ML estimates

amorphous silicon strontium scandium oxynitride (Si0.52Sr0.44Sc0.04O0.99N0.366) was studied in ML-r2SCAN (remark: a learned potential made the glass), where its ΔEf equals -2.63 eV/atom. amorphous Se0.77Sb0.14Si0.09 was studied in ML-r2SCAN+D3 (remark: a learned potential made the glass), where its ΔEf equals -0.12 eV/atom. amorphous Te22As20Se58 was studied in ML-r2SCAN+D3 (remark: a learned potential made the glass), where its ΔEf equals 0.03 eV/atom. Within ML-r2SCAN+D3, amorphous S0.78Sb0.12Ge0.1 (remark: a learned potential made the glass) is found to have a ΔEf of -0.09 eV/atom. amorphous Ga0.47Se0.38As0.15 was studied in ML-r2SCAN+D3 (remark: a learned potential made the glass), where its ΔEf equals -0.50 eV/atom. Within ML-r2SCAN+D3, amorphous Se0.38As0.3Si0.16Te0.16 (remark: a learned potential made the glass) is found to have a ΔEf of -0.11 eV/atom. amorphous Ge0.33As0.33Se0.24Si0.1 was studied in ML-r2SCAN+D3 (remark: a learned potential made the glass), where its ΔEf equals -0.03 eV/atom. Within ML-r2SCAN+D3, amorphous S0.36As0.24Se0.21Ge0.19 (remark: a learned potential made the glass) is found to have a ΔEf of -0.14 eV/atom. Within ML-r2SCAN+D3, amorphous As31Si17Ge7S45 (remark: a learned potential made the glass) is found to have a ΔEf of -0.29 eV/atom. Within ML-r2SCAN+D3, amorphous Ge31Sb7As17Se27S18 (remark: a learned potential made the glass) is found to have a ΔEf of -0.09 eV/atom. Within ML-r2SCAN, amorphous Al0.53Ge0.28Ta0.19O1.31N0.35 (remark: a learned potential made the glass) is found to have a ΔEf of -2.39 eV/atom. amorphous Si0.85Ga0.15 was studied in ML-r2SCAN+D3 (remark: a learned potential made the glass), where its ΔEf equals -0.48 eV/atom. amorphous tellurium scandium oxynitride (Te0.92Sc0.08O1.193N0.511) was studied in ML-r2SCAN (remark: a learned potential made the glass), where its ΔEf equals -1.20 eV/atom. Within ML-r2SCAN, amorphous As84Sc16 oxide (remark: a learned potential made the glass) is found to have a ΔEf of -2.06 eV/atom. Within ML-r2SCAN, amorphous La34Y28As26Ta12 oxide (remark: a learned potential made the glass) is found to have a ΔEf of -3.17 eV/atom. Within ML-r2SCAN+D3, amorphous Te0.53Sb0.47 (remark: a learned potential made the glass) is found to have a ΔEf of 0.03 eV/atom. amorphous Y66Ge34 oxide was studied in ML-r2SCAN (remark: a learned potential made the glass), where its ΔEf equals -3.15 eV/atom. amorphous S0.54Ge0.16Si0.14Ga0.08Se0.08 was studied in ML-r2SCAN+D3 (remark: a learned potential made the glass), where its ΔEf equals -0.47 eV/atom. amorphous Si59Ti33Sr8 oxide was studied in ML-r2SCAN (remark: a learned potential made the glass), where its ΔEf equals -3.00 eV/atom. Within ML-r2SCAN+D3, amorphous Se0.52S0.27Ga0.17Sb0.04 (remark: a learned potential made the glass) is found to have a ΔEf of -0.23 eV/atom. amorphous scandium silicon titanium oxynitride (Sc0.49Si0.48Ti0.03O0.877N0.585) was studied in ML-r2SCAN (remark: a learned potential made the glass), where its ΔEf equals -2.48 eV/atom. amorphous Te0.39Se0.27As0.21Si0.13 was studied in ML-r2SCAN+D3 (remark: a learned potential made the glass), where its ΔEf equals -0.04 eV/atom. amorphous Sc54Ga46 oxide was studied in ML-r2SCAN (remark: a learned potential made the glass), where its ΔEf equals -2.91 eV/atom. Within ML-r2SCAN, amorphous Si0.52Al0.33Mg0.1Sc0.05O1.71 (remark: a learned potential made the glass) is found to have a ΔEf of -3.02 eV/atom. amorphous Al71Se22La7 oxide was studied in ML-r2SCAN (remark: a learned potential made the glass), where its ΔEf equals -2.85 eV/atom. Within ML-r2SCAN+D3, amorphous Te0.74As0.23Si0.03 (remark: a learned potential made the glass) is found to have a ΔEf of 0.12 eV/atom. Within ML-r2SCAN, amorphous Al61Si25Sr14 oxynitride with 37% N (remark: a learned potential made the glass) is found to have a ΔEf of -2.37 eV/atom. amorphous Se0.78Si0.18As0.04 was studied in ML-r2SCAN+D3 (remark: a learned potential made the glass), where its ΔEf equals -0.18 eV/atom. Within ML-r2SCAN+D3, amorphous Se0.85Si0.09Sb0.06 (remark: a learned potential made the glass) is found to have a ΔEf of -0.06 eV/atom. amorphous SiTiOx (Si:Ti = 96:4) was studied in ML-r2SCAN (remark: a learned potential made the glass), where its ΔEf equals -2.92 eV/atom. Within ML-r2SCAN, amorphous silicon tantalum titanium oxynitride (Si0.44Ta0.34Ti0.22O1.177N0.662) (remark: a learned potential made the glass) is found to have a ΔEf of -2.19 eV/atom. Within ML-r2SCAN, amorphous Si0.36Al0.33Y0.31O1.68 (remark: a learned potential made the glass) is found to have a ΔEf of -3.27 eV/atom.